Machine-learning estimates, not calculations

Fm-3m Ag(111) grown on P6/mmm SrAg5(10-10) was studied in estimated r2SCAN+rVV10, where its ideal work of separation equals 1.83 J/m^2.